Q: What does an ML model of a dielectric-dependent hybrid+SOC give for LaScO3/CaZr0.75Hf0.25O3 on La0.5Bi0.5In0.5Y0.5O3(001) (remark: this method failed a lab check)?
A: The CBO (second layer − the first layer) is -0.53 eV.

Task: estimate the ML-r²SCAN+rVV10 with HSE06 band edges result for I41/amd HfSiO4(110) on Pm-3m KHgF3(110).
Answer: VBO (film − the substrate) -0.62 eV

Q: What does ML-r²SCAN give for TaRh$_{3}$ in contact with Si(111), with segregated Mo?
A: The interfacial energy γ is -0.42 J m-2.

Task: estimate the ML-r²SCAN+rVV10 result for 2L-ZnTiTe3 (remark: this method failed a lab check).
Answer: work of adhesion 0.320 J m-2

Task: estimate the ML-r²SCAN+rVV10 result for Mg2Cd2Te3Se in C2.
Answer: elastic shear modulus 13.9 GPa

Q: What does ML-r²SCAN+rVV10 with HSE06 band edges give for Cu(111) on CaMoO4(112) (scheelite structure)?
A: The barrier height Φ$_{Bn}$ is 0.74 eV.

Task: estimate the ML-HSE result for Ta$_{2}$Ca$_{3}$O$_{8}$ in R$\bar{3}$m.
Answer: optical permittivity ε$_{opt}$ 3.23

Task: estimate the ML-r²SCAN result for Bi$_{3}$As$_{16}$POs$_{3}$Ru in P1.
Answer: bulk modulus B 113 GPa

Task: estimate the ML-r²SCAN+D4 result for a neutral vacancy on the tellurium sublattice (V$_{\mathrm{Te}}$) in Ga$_{2}$Te$_{3}$ in P2$_{1}$/m (Te-rich).
Answer: E$_{f}$ 1.31 eV

Task: estimate the ML-r²SCAN result for Mn$_{3}$Ti$_{2}$Ge in P6$_{3}$/mmc.
Answer: intrinsic resistivity at 300 K 74 micro-ohm cm

Q: What does ML-r²SCAN with HSE06 band edges give for LaIr$_{2}$ in contact with ZnS(001) (remark: this method failed a lab check)?
A: The barrier height Φ$_{Bn}$ is 0.87 eV.

Q: What does ML-r²SCAN give for Fe$_{7}$CoAg$_{6}$B$_{7}$Au$_{6}$ in Cc?
A: The ω$_{p}$ is 2.75 eV.